About these data: all values are estimated by a machine-learned model of the named method and are neither calculated nor measured. Some random noise has been added.

Next is Li at an interstitial site bound to a dopant-vacancy complex of composition SnV in silicon (remark: all defects neutral), where ML-HSE06 puts the interstitial-to-cluster binding energy at 1.48 eV.
For substitutional In in the interfacial region of Er5Si3/Si(111) (remark: an idealized interface), we find the ML-r2SCAN interface segregation energy (lowest-energy interface site minus semiconductor bulk site) to be -1.7 eV.
Modelling an extra Mn atom between lattice sites and C substituting for Te in adjacent positions in the CdTe (F-43m) lattice (remark: all defects neutral) with ML-HSE06, one finds that the defect-pair binding energy is 3.2 eV.
Next is Fe at an interstitial site at the interface that Ge(110) forms with Zr5Ge3 (remark: an idealized interface), where ML-r2SCAN puts the segregation energy (energy change on moving the dopant from inside the semiconductor to its most stable interface site) at -3.08 eV.
For rhombohedral perovskite-type LaAlO3(10-10) coated with Ru(0001), with an amount of S equivalent to 0.83 ML at the boundary (remark: not checked against measurements), the ML-r2SCAN relaxed work of adhesion is 0.1 J/m2.
Entry for Ge on a host lattice site at the interface of IrO2 on Si(110) (remark: an idealized interface): ML-r2SCAN energy of segregation (dopant at the optimal interface site minus dopant in the semiconductor) = about -0.09 eV.
ML-r2SCAN predicts the segregation energy per dopant atom for an interstitial Zn atom at the Cr3Si/Si(110) interface (remark: an idealized interface) to be -2.0 eV.
ML-r2SCAN predicts the interface segregation energy (referenced to the dopant inside the semiconductor, negative if the best interface site attracts it) for As on a host lattice site in the interfacial region of TiAl (L10)/Si(110) (remark: an idealized interface) to be -0.55 eV.
The ML-r2SCAN prediction for the film-substrate work of separation (including relaxation, with the impurity remaining on the surface where it is more stable) of the Ag(111)-on-MoB(112) (α-MoB structure) interface carrying 5.2 N atoms per square nanometre (remark: not checked against measurements) is 0.99 J/m².
ML-HSE06 puts the neutral-pair binding energy for the Ga_Si substitutional defect immediately neighbouring Ni at a site normally held by Si in SiGe, ordered as zinc blende (the real alloy is random) at about 0.36 eV.
In ML-r2SCAN+rVV10, the relaxed separation work associated with the Cd(0001)/YTaO4(-111) (M′-fergusonite structure) boundary decorated with 12.3 atoms of F per square nanometre (remark: this method failed a lab check: a work of adhesion's change between two substrates) is 1.35 J/m2.
Question: For the Ga(010)/Ta-ended TaN(10-11) (tungsten carbide structure) junction incorporating H at an areal density of 3.7 nm^-2 (remark: this method has passed no lab check, and failed one on pairs that react), what is the relaxed work of adhesion in ML-r2SCAN+rVV10? Answer: 2.20 J/m².
Using ML-HSE06, we find that the binding energy (energy released when two neutral defects form a neutral pair) for the nearest-neighbour configuration of the Zn_Ge substitutional defect and Li on the Ge sublattice in SiGe (F-43m) is about 1.5 eV.
The ML-r2SCAN+rVV10 number for the interfacial work of separation (both surfaces relaxed, impurity retained by the one that binds it more strongly) of the Na(110)-on-ZrO2(111) (baddeleyite structure) interface carrying F at an areal density of 13.2 nm^-2 (remark: this method failed a lab check: a work of adhesion's change between two substrates) is about 1.0 J/m2.
The pair binding energy that ML-HSE06 assigns to a single Nb interstitial immediately neighbouring W substituting for Hf in monoclinic HfO2 (remark: all defects neutral) is 4.51 eV.
According to ML-HSE06, the neutral-interstitial binding energy for the vacancy-centred TeV cluster in Si with an extra Cr atom between lattice sites attached equals 3.0 eV.
